Estimates, from a fitted model

# ML-estimated band gap E_g [eV]; ML-estimated Debye temperature [kelvins]
SnTeIr is 0.65 290
FeS1.692O0.188 is 1.0 540
AgSb3PbS6 is 1.4 190
ZnTl2GeTe4 is 0.74 140
Ce4YSrN7 is 1.8 390
Rb3Sb0.1Bi1.9Cl9 is 2.9 160
Cd3GeBi2Se8 is 1.2 180
Cs2ZnRuSn6O6 is 1.6 220